ML-DFT (r2SCAN) gives Tl6RhPt2 [P-3m1] a reflectance dip wavelength of 467 nm.

ML-DFT (r2SCAN) predicts that LaPd2Sn [P63/mmc] has a reflectance dip wavelength of 548 nm.